Approximate values from a learned model for known or invented materials.

[ML-DFT-r2SCAN] Y2Ag6Sb (P-3m1): reflectivity for light of wavelength 550 nm = 57.9 %